Wherever a method is named below, the value is a machine-learned estimate of what it would give, not a calculation or measurement. Some random noise has been added.

Property: pairing energy (isolated neutral defects minus neutral pair, positive if bound); system: a single Ag interstitial and substitutional Re on the Si site side by side in SiGe; surrogate HSE06 value: 1.60 eV.
We report the surrogate HSE06 neutral-pair binding energy for Ca occupying one Al site adjacent to a single H atom replacing O in α-Al2O3 as 1.9 eV.
The surrogate HSE06 data give the total association energy (energy released when the vacancy and all dopants come together, all species neutral) for the dopant-decorated vacancy S3SeV in silicon as 10.56 eV.
Going by surrogate r2SCAN, the solute segregation energy (energy with the dopant at its preferred interface site less that with it in the semiconductor) for B at a site normally held by Si at the interface between amorphous SiO1.22N0.52 and Si(001) (remark: an idealized interface; a learned potential made the glass) should be -0.4 eV.
Checked the surrogate HSE06 pair stabilization energy (energy saved by combining two neutral defects into a neutral complex) for the first-neighbour pair formed by an extra Ag atom on the monolayer and a single S atom replacing Mo in monolayer MoTe2 and got 1.47 eV.
The relaxed work of separation (cost per unit area of detaching the film, with the impurity on the more favourable face) obtained with surrogate r2SCAN+rVV10 for the W(110)/Pd2Si(0001) (Fe2P structure) interface with H at 0.82 monolayer coverage (remark: this method has passed no lab check, and failed one on pairs that react) is 1.96 J/m2.
For the best-site segregation energy (interface minus semiconductor interior) for Ga on the Si sublattice at the plane of contact between YIn3 (relaxed from COD 1539399) and Si(001) (remark: an idealized interface), the surrogate r2SCAN value is -1.1 eV.
Going by surrogate r2SCAN, the solute segregation energy (energy with the dopant at its preferred interface site less that with it in the semiconductor) for interstitial Cu at the plane of contact between PdGe (MnP type) and Si(111) (remark: an idealized interface) should be -1.4 eV.
Going by surrogate r2SCAN+rVV10, the relaxed work of adhesion for Pd(001)/HfO2(210) (polar orthorhombic hafnia structure) with a sheet density of 7.0e14 S atoms per cm² between film and substrate (remark: this method failed a lab check: a work of adhesion's change between two substrates) should be about 0.63 J/m2.
[surrogate r2SCAN] The interface segregation energy for the Cu interstitial placed at the Li-on-Ge(110) interface (remark: an idealized interface) is -1.5 eV.
For an extra Hf atom between lattice sites added to the Sn3V cluster in silicon, we find the surrogate HSE06 incremental binding energy (separate cluster and interstitial minus the combined complex, all neutral) to be about 1.9 eV.
At the surrogate HSE06 level, the pair binding energy (energy of the isolated neutral defects minus that of the neutral pair) for an extra Zr atom between lattice sites immediately neighbouring the Nb_Ge substitutional defect in Ge (Fd-3m) is 1.89 eV.
The surrogate r2SCAN+rVV10 data give the interfacial work of separation for an interface holding 6.8 atoms/nm² of S between NiAl(110) and baddeleyite-type HfO2(111) (remark: this method failed a lab check: a work of adhesion's change between two substrates) as about 1.02 J/m2.
The short answer is that the surrogate HSE06 pair binding strength (energy by which the neutral pair lies below its separate neutral constituents) for the first-neighbour pair formed by one Nb atom in an interstitial position and Pd at an interstitial site in TiO2 (I41/amd) is about 0.4 eV.
